Approximate values from a learned model for possibly hypothetical materials

Q: What does ML-r2SCAN give for CrF$_{6}$TlZn [Imma, orthorhombic]?
A: The estimated lowest direct energy gap with spin–orbit effects is 3.11 eV.

Q: What does ML-r2SCAN give for IrNiZn [P$\bar{3}$m1, trigonal]?
A: The DOS at E$_{F}$ is 0.469 per eV per atom.

Q: What does ML-r2SCAN with HSE06 band edges give for VSi2 on F-terminated diamond(111) (remark: this method failed a lab check)?
A: The Φ$_{Bp}$ is 4.32 eV.

Task: estimate the ML-r2SCAN result for Cr2Co21B6 [Fm-3m].
Answer: ρλ 16.7 ×10⁻¹⁶ Ω m²

Task: estimate the ML-r2SCAN+rVV10 result for Li2ZrN2 [P-3m1].
Answer: electron density-of-states effective mass 2.34 m₀

Task: estimate the ML-r2SCAN result for MgBe31Zn2B2Te5O32 [P-1] (at 300 K).
Answer: percent of lattice heat conduction due to interband phonon tunneling 4.3

Task: estimate the ML-r2SCAN+rVV10 result for the Bi(0001)–MoSi$_{2}$(110) (molybdenum disilicide structure) interface (remark: this method failed a lab check).
Answer: work of adhesion (limited to the metal's work of cohesion) 0.63 J m⁻²

Task: estimate the ML-r2SCAN result for In2Ag12Hg7Ir10Au3 [R-3m].
Answer: intensity reflection coefficient at 633 nm 60.7 %

Q: What does ML-r2SCAN give for FeCuSi10Pt16 [I-4m2]?
A: The energy of the lowest plasmon mode is 20.4 eV.

Task: estimate the ML-r2SCAN result for C$_{8}$H$_{14}$F$_{3}$PS [P$\bar{1}$, triclinic].
Answer: maximum longitudinal phonon frequency at the Gamma point 3148 cm-1

Q: What does ML-r2SCAN give for Ti2CoIr [P4/mmm]?
A: The bulk modulus is 205 GPa.

Q: What does ML-r2SCAN+rVV10 with HSE06 band edges give for R$\bar{3}$m PtCoO$_{2}$(0001)/Fm$\bar{3}$m CaF$_{2}$(110) (remark: this method failed a lab check)?
A: The Φ$_{Bp}$ is 6.31 eV.